{"formula": "LiAs", "sg": "P21/c", "xc": "ML-DFT (r2SCAN)", "mean electron effective mass [electron masses]": 0.38}
{"formula": "KTlLi2Br4", "sg": "I222", "xc": "ML-hybrid DFT (HSE06)", "predicted band gap [eV]": 4.55}
{"formula": "TlBrF2", "sg": "R-3m", "xc": "ML-DFT (r2SCAN)", "predicted band gap [eV]": 1.25}
{"formula": "Gd2Y4S9", "sg": "P-1", "xc": "ML-DFT (r2SCAN)", "remark": "without LO-TO splitting", "highest zone-center phonon frequency [cm⁻¹]": 340}
{"formula": "Na6Lu6Cd3Cu2Se16", "sg": "Fd-3m", "xc": "ML-DFT (r2SCAN)", "bulk modulus [GPa]": 50.0}
{"formula": "CsPuTa2O7", "sg": "P4/mmm", "xc": "ML-r2SCAN+U", "mean electron effective mass [electron masses]": 0.86}
{"formula": "KNb0.75Sb0.25O3/AgTa0.25Sb0.75O3 interface, coherently strained to (001)-oriented BaSnO3", "xc": "an ML model of a dielectric-dependent hybrid + SOC", "remark": "this method failed a lab check", "electron barrier from the first layer into the second [eV]": -0.62}
{"formula": "Y2SrIr(0 0 1) slab", "sg": "Pnma", "xc": "ML-r2SCAN+rVV10", "work function [eV]": 2.79}
{"formula": "Os(0001) on Hf-ended SrHfO3(010) (orthorhombic perovskite structure)", "xc": "ML-r2SCAN+rVV10", "remark": "this method failed a lab check", "work of separation [J/m²]": 1.61}
{"formula": "Td-WTe2/single-layer Sb2Te3", "xc": "ML-r2SCAN+rVV10 with HSE06 band edges", "remark": "this method failed a lab check", "electron barrier [eV]": 0.29}
{"formula": "AlWO4(20-1)/BaSnO3(100) junction", "xc": "ML-r2SCAN+rVV10", "remark": "this method failed a lab check", "work of separation [J/m²]": 1.12}
{"formula": "Zn2SeS", "sg": "P-4m2", "case": "S and Se on each other's sites, charge: 0", "xc": "ML-DFT (r2SCAN)", "energy to exchange two nearby atoms [eV]": -0.05}
{"formula": "BiSiTaO6", "sg": "P42nm", "case": "neutral O monovacancy, under oxygen-rich conditions", "xc": "ML-DFT (r2SCAN)", "formation energy [eV]": 4.37}
{"formula": "Cd3ZnTe4(1 0 0) slab", "sg": "Pmn21", "xc": "ML-DFT (r2SCAN)", "surface energy [J/m²]": 0.24}
{"formula": "NbOTe4Cl4", "sg": "P-1", "xc": "ML-r2SCAN+rVV10", "mean electron effective mass [electron masses]": 1.09}
{"formula": "As4P3Ir3Se3O9", "sg": "Pbca", "xc": "ML-r2SCAN+rVV10", "shear modulus [GPa]": 30.7}
{"formula": "Ca2AuSi2", "sg": "Immm", "xc": "ML-DFT (r2SCAN)", "shear modulus [GPa]": 45.1}
{"formula": "Ca3Au contact on InGaP2(001)", "xc": "ML-r2SCAN with HSE06 band edges", "remark": "this method failed a lab check", "electron barrier [eV]": 0.42}
{"formula": "ZnSnSb2(110)/CaO(100)", "xc": "ML-r2SCAN+rVV10 with HSE06 band edges", "valence offset (film less substrate) [eV]": 2.24}
{"formula": "Zr2WO7", "sg": "C2/m", "xc": "ML-r2SCAN+rVV10", "formation energy [eV per atom]": -3.10}
{"formula": "glassy 29.9Y2O3–58.4MgO–11.7HfO2 (mol%)", "xc": "ML-DFT (r2SCAN)", "remark": "a learned potential made the glass", "static dielectric constant": 16.0}
{"formula": "CuPd(110)/orthorhombic perovskite-type CaZrO3(001) interface", "xc": "ML-r2SCAN+rVV10 with HSE06 band edges", "electron barrier [eV]": 2.34}
{"formula": "Rh2Ge contact on Si(110), with As segregated at the interface", "xc": "ML-DFT (r2SCAN)", "interface energy [J/m²]": -0.62}
{"formula": "FrVSi5O11", "sg": "Pbcn", "xc": "ML-r2SCAN+U and HSE06", "static dielectric constant": 5.90}
{"formula": "Ga3GeSbAs2", "sg": "Pmn21", "xc": "ML-r2SCAN+rVV10", "bulk modulus [GPa]": 66}
{"formula": "β-Al0.5In0.5GaO3/β-Al0.25In0.25Ga1.5O3 on β-Ga2O3(−201)", "xc": "an ML model of a dielectric-dependent hybrid + SOC", "remark": "this method failed a lab check", "hole barrier from the first layer into the second [eV]": 0.28}
{"formula": "BaRhCrO4", "sg": "P4122", "xc": "ML-r2SCAN+U", "hole mass [m_e]": 7.1}
{"formula": "Rb3LaBi2Te6", "sg": "C2/m", "xc": "ML-vdW-DF3-opt2", "predicted band gap [eV]": 1.66}
{"formula": "CdZn2BeS4", "sg": "Pc", "xc": "ML-DFT (r2SCAN)", "formation energy [eV per atom]": -0.97}
{"formula": "ZnCr4As8", "sg": "F-43m", "xc": "ML-hybrid DFT (HSE06)", "predicted band gap [eV]": 0.00}
{"formula": "CsK3Na8Cr4Sb4Te12", "sg": "P21/c", "xc": "ML-r2SCAN+U", "mean electron effective mass [electron masses]": 2.45}
{"formula": "P63mc GaN(11-20) on Fm-3m KBr(110)", "xc": "ML-r2SCAN+rVV10 with HSE06 band edges", "valence offset (film less substrate) [eV]": 1.27}